Machine-learning estimates, not calculations

We ran ML-estimated r²SCAN+rVV10 on the rock-salt NiO(100)/cubic RbAu(110) interface and found that its work of interfacial separation is 0.6 J/m^2. We ran ML-estimated r²SCAN+rVV10 on the C40 NbGe2(10-10)/cubic SiGe(110) interface (remark: this method failed a lab check: work of separation) and found that its work of interfacial separation is 2.2 J/m^2. We ran ML-estimated r²SCAN+rVV10 on TiN(001) on YPO4(100) (zircon structure) (remark: this method failed a lab check: a work of adhesion's change between two substrates) and found that its work of separation (WoS) is 0.8 J/m^2. When the fcc Cu(110)/rock-salt LuN(100) interface is calculated with ML-estimated r²SCAN+rVV10 (remark: this method failed a lab check: work of separation), the work of interfacial separation is 1.7 J/m^2. We ran ML-estimated r²SCAN+rVV10 on the β′-TaRu(110)/orthorhombic Pd7Se4(010) interface and found that its work of interfacial separation is 3.5 J/m^2. We ran ML-estimated r²SCAN+rVV10 on Zn(0001) on top of MgF2(101) (remark: this method failed a lab check: a work of adhesion's change between two substrates) and found that its work of separation (WoS) is 0.3 J/m^2. When Ir(001) on top of MoB(112) is calculated with ML-estimated r²SCAN+rVV10 (remark: this method has passed no lab check, and failed one on pairs that react), the work of separation (WoS) is 5.3 J/m^2. When the tetragonal SrS2(112)/cubic CoO(100) interface is calculated with ML-estimated r²SCAN+rVV10, the work of interfacial separation is 1.1 J/m^2. When the hexagonal Tc(0001)/fcc Cu(110) interface is calculated with ML-estimated r²SCAN+rVV10, the work of interfacial separation is 3.7 J/m^2. We ran ML-estimated r²SCAN+rVV10 on the tetragonal FePt(100)/tetragonal AgAuF4(100) interface (remark: this method failed a lab check: work of separation) and found that its work of interfacial separation is 3 J/m^2. When the cubic RuAl(100)/orthorhombic BaCu2Se2(100) interface is calculated with ML-estimated r²SCAN+rVV10 (remark: this method failed a lab check: work of separation), the work of interfacial separation is 3.1 J/m^2. When the tetragonal TaP(103)/tetragonal CuGaS2(110) interface is calculated with ML-estimated r²SCAN+rVV10 (remark: this method failed a lab check: work of separation), the work of interfacial separation is 0.7 J/m^2. When the hexagonal Pd2Ge(10-10)/rhombohedral HgIn(11-20) interface is calculated with ML-estimated r²SCAN+rVV10, the work of interfacial separation is 2 J/m^2. When the orthorhombic PdGe(101)/AlB2-type ThNi2(0001) interface is calculated with ML-estimated r²SCAN+rVV10, the work of interfacial separation is 3.5 J/m^2. We ran ML-estimated r²SCAN+rVV10 on Pnnm CrB4(101) on R-3c NdAlO3(01-12) (remark: this method failed a lab check: work of separation) and found that its work of interfacial separation is 1.8 J/m^2. We ran ML-estimated r²SCAN+rVV10 on Cmcm HfSi2(021) on Fm-3m Ir(100) and found that its work of interfacial separation is 5.2 J/m^2. When Pmmn CuTe(001) on I-42d ZnSiAs2(110) is calculated with ML-estimated r²SCAN+rVV10 (remark: this method failed a lab check: work of separation), the work of interfacial separation is 0.2 J/m^2. We ran ML-estimated r²SCAN+rVV10 on the trigonal MgAl2C2(0001)/cubic InAs(111)A interface and found that its work of interfacial separation is 0.7 J/m^2. When Pm-3m LaSn3(100) on Fd-3m PrPt2(100) is calculated with ML-estimated r²SCAN+rVV10, the work of interfacial separation is 2.6 J/m^2. We ran ML-estimated r²SCAN+rVV10 on the tetragonal TiAlN2(001) [rock salt (100)]/CsCl-type LiTl(100) interface and found that its work of interfacial separation is 1.3 J/m^2. We ran ML-estimated r²SCAN+rVV10 on the bcc Ta(100)/orthorhombic IrSi(101) interface and found that its work of interfacial separation is 4.5 J/m^2. We ran ML-estimated r²SCAN+rVV10 on Mg(0001) on TiO2(101) (rutile structure) (remark: this method failed a lab check: a work of adhesion's change between two substrates) and found that its work of separation (WoS) is 1.3 J/m^2. We ran ML-estimated r²SCAN+rVV10 on the hexagonal LaGa2(10-12)/fcc Rh(100) interface and found that its work of interfacial separation is 3.7 J/m^2. We ran ML-estimated r²SCAN+rVV10 on the fcc Rh(111)/orthorhombic Pd3B(001) interface and found that its work of interfacial separation is 3.7 J/m^2.